Task: estimate the ML-r2SCAN+rVV10 with HSE06 band edges result for the InSe monolayer/Cu (111) interface (remark: this method failed a lab check).
Answer: electron Schottky barrier 0.23 eV

Q: What does ML-r2SCAN+rVV10 with HSE06 band edges give for the TiS₃ monolayer/TiTe₂ interface (remark: this method failed a lab check)?
A: The electron Schottky barrier is 0.41 eV.

Task: estimate the ML-r2SCAN+rVV10 with HSE06 band edges result for the Sb₂Te₃ monolayer/TaN (110) interface (remark: this method failed a lab check).
Answer: electron Schottky barrier -0.16 eV

Q: What does ML-r2SCAN+rVV10 with HSE06 band edges give for the h-BN monolayer/Pt (100) interface (remark: this method failed a lab check)?
A: The electron Schottky barrier is 3.86 eV.

Q: What does ML-r2SCAN+rVV10 with HSE06 band edges give for the HfS₂ monolayer/Ag (111) interface (remark: this method failed a lab check)?
A: The electron Schottky barrier is 0.24 eV.

Task: estimate the ML-r2SCAN+rVV10 with HSE06 band edges result for the ZrSe₂ monolayer/Ir (111) interface (remark: this method failed a lab check).
Answer: electron Schottky barrier 0.47 eV

Task: estimate the ML-r2SCAN+rVV10 with HSE06 band edges result for the PdS₂ monolayer/Tl (101̄0) interface (remark: this method failed a lab check).
Answer: electron Schottky barrier 0.43 eV

Task: estimate the ML-r2SCAN+rVV10 with HSE06 band edges result for the MoSSe monolayer (Se side down)/NbS₂ interface (remark: this method failed a lab check).
Answer: electron Schottky barrier 1.84 eV

Q: What does ML-r2SCAN+rVV10 with HSE06 band edges give for the phosphorene monolayer/graphite interface (remark: this method failed a lab check)?
A: The electron Schottky barrier is 0.74 eV.

Q: What does ML-r2SCAN+rVV10 with HSE06 band edges give for the MoSSe monolayer (S side down)/Al (100) interface (remark: this method failed a lab check)?
A: The electron Schottky barrier is 0.39 eV.

Q: What does ML-r2SCAN+rVV10 with HSE06 band edges give for the PtSe₂ monolayer/In (101) interface (remark: this method failed a lab check)?
A: The electron Schottky barrier is 0.62 eV.

Task: estimate the ML-r2SCAN+rVV10 with HSE06 band edges result for the α-In₂Se₃ monolayer (tetrahedral In down)/MoSi₂ (110) interface (remark: this method failed a lab check).
Answer: electron Schottky barrier 0.15 eV

Q: What does ML-r2SCAN+rVV10 with HSE06 band edges give for the PtTe₂ monolayer/Pt (110) interface (remark: this method failed a lab check)?
A: The electron Schottky barrier is 1.02 eV.

Q: What does ML-r2SCAN+rVV10 with HSE06 band edges give for monolayer WSi2N4 on Zn(0001) (remark: this method failed a lab check)?
A: The electron Schottky barrier is 0.96 eV.

Task: estimate the ML-r2SCAN+rVV10 with HSE06 band edges result for the SnSe₂ monolayer/Cd (101̄0) interface (remark: this method failed a lab check).
Answer: electron Schottky barrier 0.03 eV

Q: What does ML-r2SCAN+rVV10 with HSE06 band edges give for the Sb₂Te₃ monolayer/AuIn₂ (111) interface (remark: this method failed a lab check)?
A: The electron Schottky barrier is -0.23 eV.

Task: estimate the ML-r2SCAN+rVV10 with HSE06 band edges result for the PbI₂ monolayer/Ga (010) interface (remark: this method failed a lab check).
Answer: electron Schottky barrier -0.01 eV

Q: What does ML-r2SCAN+rVV10 with HSE06 band edges give for the PbI₂ monolayer/Cu₃Au (111) interface (remark: this method failed a lab check)?
A: The electron Schottky barrier is 0.00 eV.

Q: What does ML-r2SCAN+rVV10 with HSE06 band edges give for monolayer WSe2 on Ti(11-20) (remark: this method failed a lab check)?
A: The electron Schottky barrier is 0.69 eV.

Task: estimate the ML-r2SCAN+rVV10 with HSE06 band edges result for the α-In₂Se₃ monolayer (tetrahedral In down)/Zr (101̄0) interface (remark: this method failed a lab check).
Answer: electron Schottky barrier 0.40 eV

Q: What does ML-r2SCAN+rVV10 with HSE06 band edges give for monolayer MoSi2N4 on Rh(111) (remark: this method failed a lab check)?
A: The electron Schottky barrier is 0.72 eV.

Q: What does ML-r2SCAN+rVV10 with HSE06 band edges give for the SnO monolayer/ZrTe₂ interface (remark: this method failed a lab check)?
A: The electron Schottky barrier is 2.71 eV.

Q: What does ML-r2SCAN+rVV10 with HSE06 band edges give for monolayer arsenene on Ag(100) (remark: this method failed a lab check)?
A: The electron Schottky barrier is 0.55 eV.

Q: What does ML-r2SCAN+rVV10 with HSE06 band edges give for the PbI₂ monolayer/RhTe₂ interface (remark: this method failed a lab check)?
A: The electron Schottky barrier is 0.78 eV.

Task: estimate the ML-r2SCAN+rVV10 with HSE06 band edges result for monolayer GaS on Nb(100) (remark: this method failed a lab check).
Answer: electron Schottky barrier 1.71 eV

Q: What does ML-r2SCAN+rVV10 with HSE06 band edges give for the ZrS₂ monolayer/TiC (100) interface (remark: this method failed a lab check)?
A: The electron Schottky barrier is 0.30 eV.

Task: estimate the ML-r2SCAN+rVV10 with HSE06 band edges result for the PtTe₂ monolayer/Au (110) interface (remark: this method failed a lab check).
Answer: electron Schottky barrier 0.74 eV

Q: What does ML-r2SCAN+rVV10 with HSE06 band edges give for the PtSe₂ monolayer/Sb (011̄2) interface (remark: this method failed a lab check)?
A: The electron Schottky barrier is 0.59 eV.

Q: What does ML-r2SCAN+rVV10 with HSE06 band edges give for the MoSSe monolayer (Se side down)/Pb (100) interface (remark: this method failed a lab check)?
A: The electron Schottky barrier is 0.64 eV.

Q: What does ML-r2SCAN+rVV10 with HSE06 band edges give for the GaTe monolayer/Ir (110) interface (remark: this method failed a lab check)?
A: The electron Schottky barrier is 0.85 eV.

Q: What does ML-r2SCAN+rVV10 with HSE06 band edges give for the WSSe monolayer (Se side down)/NiTe₂ interface (remark: this method failed a lab check)?
A: The electron Schottky barrier is 1.25 eV.

Q: What does ML-r2SCAN+rVV10 with HSE06 band edges give for the BiOCl monolayer/HfTe₂ interface (remark: this method failed a lab check)?
A: The electron Schottky barrier is 0.19 eV.